Machine-learning estimates, not calculations

crystal; theory; remark; interfacial work of separation [J/m2]
tetragonal NbPd3 (101)/orthorhombic dicalcium stannide (100) stack; ML-estimated r2SCAN+rVV10; this method failed a lab check: work of separation; 2.12
cubic TiRe (110)/cubic thorium mononitride (111) stack; ML-estimated r2SCAN+rVV10; -; 3.83
cubic TbZn (110)/tetragonal diiron boride (211) stack; ML-estimated r2SCAN+rVV10; -; 3.22
cubic silver (110)/tetragonal V3S (110) stack; ML-estimated r2SCAN+rVV10; -; 2.09
titanium dioxide (101) [I41/amd]/rhombohedral sodium azide (01-12) stack; ML-estimated r2SCAN+rVV10; -; 0.61
P4/mcc NbTe4(100) on P4132 Mo3Al2C(110); ML-estimated r2SCAN+rVV10; -; 1.55
hexagonal La10Si8O3 (10-10)/monoclinic tantalum pentoxide (100) stack; ML-estimated r2SCAN+rVV10; this method failed a lab check: work of separation; 1.62
cubic sodium (100)/hexagonal Pm (0001) stack; ML-estimated r2SCAN+rVV10; -; 0.82
trigonal dititanium oxide (01-11)/orthorhombic barium carbonate (100) stack; ML-estimated r2SCAN+rVV10; this method failed a lab check: work of separation; 1.19
hexagonal V2GaC (10-10)/orthorhombic titanium monoboride (001) stack; ML-estimated r2SCAN+rVV10; -; 3.61
cubic PrHg (100)/tetragonal platinum(II) sulfide (101) stack; ML-estimated r2SCAN+rVV10; this method failed a lab check: work of separation; 3.02
titanium disilicide (001) [Fddd]/indium monoselenide (0001) [P63/mmc] stack; ML-estimated r2SCAN+rVV10; this method failed a lab check: work of separation; 0.55